Surrogate-model predictions for materials that may not exist (not calculations)

ML-r2SCAN+rVV10 with HSE06 band edges run on AgYTe2 (P-42_1m, No. 113), vanadium substituting for yttrium, at the chemical potential limit most favorable to the defect (remark: further charges may be stable) finished: ΔHf (EF = E_VBM + Eg/2) = 0.57 eV
ML-r2SCAN+rVV10 with HSE06 band edges run on Bi2Y2Ba3S10 (P-62m, No. 189), sulfur-on-yttrium antisite, at the chemical potential limit most favorable to the defect (remark: further charges may be stable) finished: ΔHf (EF = E_VBM + Eg/2) = 1.38 eV
ML-r2SCAN+rVV10 with HSE06 band edges run on Cd2Ge2As3P (C2), S on As's site, in the growth that favours it most (remark: further charges may be stable) finished: ΔHf (EF = E_VBM + Eg/2) = 0.82 eV
ML-r2SCAN with HSE06 band edges run on ZnS (F-43m, No. 216), lithium substituting for zinc, at the chemical potential limit most favorable to the defect (remark: further charges may be stable) finished: ΔHf (EF = E_VBM + Eg/2) = -0.18 eV